P6₃mc CdSe (112̄0) with an I4/mmm Sr₄As₂O (001) overlayer; ML-r2SCAN+rVV10 (remark: this method failed a lab check); W_sep: 0.79 J m⁻²
F4̄3m GaSb (110) with a Fd3̄m NdMg₂ (100) overlayer; ML-r2SCAN+rVV10 (remark: this method failed a lab check); W_sep: 1.79 J m⁻²
Pm3̄m Po (100) with a P6₃/mmc Ti₂GaC (0001) overlayer; ML-r2SCAN+rVV10 (remark: this method failed a lab check); W_sep: 3.30 J m⁻²
R-3m KYS2(0001) on P4/nmm BiOF(001); ML-r2SCAN+rVV10 (remark: this method failed a lab check); W_sep: 0.28 J m⁻²